Surrogate-model predictions for materials that may not exist

When amorphous (Al<sub>2</sub>O<sub>3</sub>)<sub>0.239</sub>(SnO<sub>2</sub>)<sub>0.437</sub>(In<sub>2</sub>O<sub>3</sub>)<sub>0.169</sub>(BaO)<sub>0.155</sub> is calculated with ML-r2SCAN+rVV10 (remark: a learned potential made the glass), the gravimetric density is 5.51 g/cm^3. When amorphous (SiO<sub>2</sub>)<sub>0.81</sub>(La<sub>2</sub>O<sub>3</sub>)<sub>0.19</sub> is calculated with ML-r2SCAN+rVV10 (remark: a learned potential made the glass), the gravimetric density is 3.81 g/cm^3. We ran ML-r2SCAN+rVV10 on amorphous Ni<sub>37</sub>In<sub>10</sub>Se<sub>53</sub> (at.%) (remark: a learned potential made the glass) and found that its gravimetric density is 5.79 g/cm^3. We ran ML-r2SCAN+rVV10 on amorphous As<sub>36</sub>Te<sub>6</sub>Se<sub>54</sub>S<sub>4</sub> (at.%) (remark: a learned potential made the glass) and found that its gravimetric density is 4.44 g/cm^3. We ran ML-r2SCAN+rVV10 on amorphous In<sub>2</sub>O<sub>3</sub>–SiO<sub>2</sub> (77 mol% In<sub>2</sub>O<sub>3</sub>, 23 mol% SiO<sub>2</sub>) (remark: a learned potential made the glass) and found that its gravimetric density is 6.35 g/cm^3. We ran ML-r2SCAN+rVV10 on amorphous Sn<sub>30</sub>Ge<sub>36</sub>Te<sub>34</sub> (at.%) (remark: a learned potential made the glass) and found that its gravimetric density is 5.82 g/cm^3. We ran ML-r2SCAN+rVV10 on amorphous Pb55Ge40Mg5 oxide (remark: a learned potential made the glass) and found that its gravimetric density is 6.78 g/cm^3. When amorphous SnO<sub>2</sub>–ZrO<sub>2</sub>–GeO<sub>2</sub> (89 mol% SnO<sub>2</sub>, 7 mol% ZrO<sub>2</sub>, 4 mol% GeO<sub>2</sub>) is calculated with ML-r2SCAN+rVV10 (remark: a learned potential made the glass), the gravimetric density is 6.40 g/cm^3. We ran ML-r2SCAN+rVV10 on amorphous (TeO<sub>2</sub>)<sub>0.707</sub>(Bi<sub>2</sub>O<sub>3</sub>)<sub>0.087</sub>(HfO<sub>2</sub>)<sub>0.12</sub>(SiO<sub>2</sub>)<sub>0.087</sub> (remark: a learned potential made the glass) and found that its gravimetric density is 6.13 g/cm^3. We ran ML-r2SCAN+rVV10 on amorphous Hf33Si32In23Se12 oxide (remark: a learned potential made the glass) and found that its gravimetric density is 5.84 g/cm^3. We ran ML-r2SCAN+rVV10 on amorphous Ag<sub>40</sub>Sb<sub>15</sub>Te<sub>45</sub> (at.%) (remark: a learned potential made the glass) and found that its gravimetric density is 7.13 g/cm^3. When amorphous (In<sub>2</sub>O<sub>3</sub>)<sub>0.46</sub>(HfO<sub>2</sub>)<sub>0.277</sub>(SiO<sub>2</sub>)<sub>0.161</sub>(BaO)<sub>0.102</sub> is calculated with ML-r2SCAN+rVV10 (remark: a learned potential made the glass), the gravimetric density is 6.75 g/cm^3. When amorphous ZrO<sub>2</sub>–SiO<sub>2</sub> (84 mol% ZrO<sub>2</sub>, 16 mol% SiO<sub>2</sub>) is calculated with ML-r2SCAN+rVV10 (remark: a learned potential made the glass), the gravimetric density is 5.02 g/cm^3. When Fe<sub>55</sub>Ca<sub>6</sub>B<sub>39</sub> glass (at.%) is calculated with ML-r²SCAN (remark: a learned potential made the glass), the gravimetric density is 6.08 g/cm^3. We ran ML-r2SCAN+rVV10 on amorphous Ge64Mg36 oxide (remark: a learned potential made the glass) and found that its gravimetric density is 4.06 g/cm^3. We ran ML-r2SCAN+rVV10 on amorphous (GeO<sub>2</sub>)<sub>0.702</sub>(WO<sub>3</sub>)<sub>0.178</sub>(Bi<sub>2</sub>O<sub>3</sub>)<sub>0.047</sub>(TiO<sub>2</sub>)<sub>0.073</sub> (remark: a learned potential made the glass) and found that its gravimetric density is 4.48 g/cm^3. When amorphous Si94Nb6 oxynitride with 76% N is calculated with ML-r2SCAN+rVV10 (remark: a learned potential made the glass), the gravimetric density is 3.14 g/cm^3. When amorphous Si<sub>0.53</sub>Y<sub>0.25</sub>Ge<sub>0.22</sub>O<sub>0.8</sub>N<sub>0.71</sub> is calculated with ML-r2SCAN+rVV10 (remark: a learned potential made the glass), the gravimetric density is 3.90 g/cm^3. We ran ML-r2SCAN+rVV10 on amorphous (GeO<sub>2</sub>)<sub>0.64</sub>(WO<sub>3</sub>)<sub>0.36</sub> (remark: a learned potential made the glass) and found that its gravimetric density is 4.42 g/cm^3. When Co<sub>43</sub>Fe<sub>22</sub>Ga<sub>5</sub>B<sub>30</sub> glass (at.%) is calculated with ML-r²SCAN (remark: a learned potential made the glass), the gravimetric density is 7.74 g/cm^3. We ran ML-r2SCAN+rVV10 on amorphous TiO<sub>2</sub>–HfO<sub>2</sub> (80 mol% TiO<sub>2</sub>, 20 mol% HfO<sub>2</sub>) (remark: a learned potential made the glass) and found that its gravimetric density is 5.16 g/cm^3. When amorphous Fe77B13Si10 is calculated with ML-r²SCAN (remark: a learned potential made the glass), the gravimetric density is 7.12 g/cm^3. When amorphous Bi50Ti27Ga23 oxide is calculated with ML-r2SCAN+rVV10 (remark: a learned potential made the glass), the gravimetric density is 6.93 g/cm^3. When amorphous (ZnO)<sub>0.521</sub>(GeO<sub>2</sub>)<sub>0.267</sub>(Al<sub>2</sub>O<sub>3</sub>)<sub>0.109</sub>(In<sub>2</sub>O<sub>3</sub>)<sub>0.103</sub> is calculated with ML-r2SCAN+rVV10 (remark: a learned potential made the glass), the gravimetric density is 5.10 g/cm^3.